Machine-learning estimates, not calculations

Calculations on the 1NN complex of Ba at a site normally held by Ga with Nb on the Ga sublattice in wurtzite GaN with surrogate HSE06 (remark: shallow levels aren't counted) yield a CBM-referenced depth of ε(+2/+1) of 2.93 eV.
Calculations on the first-neighbour pair formed by Au substituting for Ge and interstitial F in germanium with estimated HSE06 yield a binding energy evaluated at the valence band's top of 0.49 eV.
Calculations on the Nb_Hf-Co_i pair in ferroelectric orthorhombic HfO2 with estimated HSE06 (remark: shallow levels aren't counted) yield a transition level below conduction band (-2/-3) of 0.56 eV.
Calculations on In on Ge's site next to Sn on Ge's site in quartz-type GeO2 with ML-predicted HSE06 (remark: shallow levels aren't counted) yield a +1/0 level relative to the VBM of 0.59 eV.
With ML-HSE06, we obtain for a single Na interstitial paired with one Al atom in place of a host Si atom at nearest-neighbour distance in 4H-SiC a binding energy (positive if they attract) (Al_Si(-1) + Na_i(+1) → Al_Si–Na_i(0)) of 0.63 eV.
With surrogate HSE06, we obtain for the P_As substitutional defect and a single Li interstitial side by side in zinc-blende GaAs a complex binding energy with E_F at the conduction band's bottom of -0.07 eV.
With surrogate HSE06, we obtain for the first-neighbour pair formed by Na substituting for Zr and Hf substituting for Zr in monoclinic ZrO2 a binding energy (positive if they attract) (Hf_Zr(0) + Na_Zr(-1) → Hf_Zr–Na_Zr(-1)) of 0.01 eV.
With estimated HSE06, we obtain for substitutional Be on the Al sublattice paired with a Zr atom occupying an Al site in corundum (Al2O3) a binding energy of the neutral pair of 5.77 eV.
Calculations on Ru atom at an interstitial site with charge +1 in zinc-blende BAs with ML-r2SCAN yield a migration enthalpy of 1.88 eV.
Calculations on Ge occupying one Si site and Y at a site normally held by Si side by side in β-Si3N4 (P63/m) with estimated HSE06 (remark: shallow levels aren't counted) yield a +1/0 level, VBM-referenced of 0.23 eV.
Calculations on a nearest-neighbor pair of a Na atom at an interstitial site and an As atom occupying an O site in α-quartz SiO2 with ML-estimated HSE06 yield a binding energy (positive if they attract) (As_O(-1) + Na_i(+1) → As_O–Na_i(0)) of 1.52 eV.
Calculations on the W_Hf substitutional defect and a single Ti atom replacing Hf side by side in HfZrO4 (Pc) (an ordered alloy) with ML-HSE06 yield a pair binding energy at total charge +4 of -0.16 eV.